NaMgSiAgSe4 [P2_1/c] was studied in ML-r2SCAN, averaged at 300 K, over all directions, where its ⟨m_h*⟩ equals 1.43 m0.
Si2Ge2MoSO14 [C2] was studied in ML-r²SCAN, where its effective mass of holes equals 11.1 m0.
Within ML-r²SCAN, TlAgHfS3 [P2_1/m] is found to have an effective mass of holes of 0.91 m0.
AgZr15O32 [P1] was studied in ML-r2SCAN, averaged at 300 K, over all directions, where its ⟨m_h*⟩ equals 9.5 m0.
K3Rb3Sb2H6Au4 [R-3m] was studied in ML-r²SCAN, where its effective mass of holes equals 0.91 m0.
Within ML-r²SCAN, RhGeI [Pbca] is found to have an effective mass of holes of 0.62 m0.
Within ML-r2SCAN+U, Cs2Cu3CoCl10 [P-1] is found to have an effective mass of holes of 6.7 m0.
NaLi7Tl4Hg4F32 [Pna21] was studied in ML-r²SCAN, where its effective mass of holes equals 15.2 m0.
Mg2InGaF8 [C2/m] was studied in ML-r²SCAN, where its effective mass of holes equals 2.55 m0.
CdSiPdF10 [R-3] was studied in ML-r²SCAN, where its effective mass of holes equals 10.6 m0.
Within ML-HSE06 with spin-orbit coupling where it matters, averaged at 300 K, over all directions, TaN2H2 [R3m] is found to have a HSE06 mean hole effective mass m_h* of 0.84 m0.
Within ML-r2SCAN+U, SnSc2TiO6 [P2/m] is found to have an effective mass of holes of 1.70 m0.
Within ML-r²SCAN, CsCdGeF5 [Imma] is found to have an effective mass of holes of 1.75 m0.
Cs8H5I3 [R-3m] was studied in ML-r2SCAN+rVV10, where its effective mass of holes equals 3.23 m0.
Within ML-r2SCAN+rVV10, C4H8F4MoN2O4Zn [P3_121] is found to have an effective mass of holes of 4.9 m0.
Bi3TiVO9 [P21] was studied in ML-r²SCAN, where its effective mass of holes equals 3.6 m0.